Estimated by a model fitted to DFT

- V₃Sn (111) covered by Ga (111): ML-estimated r²SCAN+rVV10 work of interfacial separation 3.58 J m⁻²
- R-3m MgB9N(0001) on Fm-3m Li3Sb(111): ML-estimated r²SCAN+rVV10 work of interfacial separation 0.84 J m⁻²
- Ge₂ON₂ (100) covered by PtCoO₂ (011̄2): ML-estimated r²SCAN+rVV10 (remark: this method failed a lab check: work of separation) work of interfacial separation 1.63 J m⁻²
- RbO (011) covered by GaF₃ (0001): ML-estimated r²SCAN+rVV10 work of interfacial separation 0.73 J m⁻²
- Cmcm Y3Ge4(001) on P63mc MoN(10-11): ML-estimated r²SCAN+rVV10 work of interfacial separation 3.07 J m⁻²
- Pnma GeSe(100) on R-3m CuAlO2(01-12): ML-estimated r²SCAN+rVV10 work of interfacial separation 0.53 J m⁻²
- K₂Te (110) covered by TiH₂ (101): ML-estimated r²SCAN+rVV10 (remark: this method failed a lab check: work of separation) work of interfacial separation 0.45 J m⁻²
- Ir₃Si₄ (100) covered by IrSi (011): ML-estimated r²SCAN+rVV10 work of interfacial separation 3.84 J m⁻²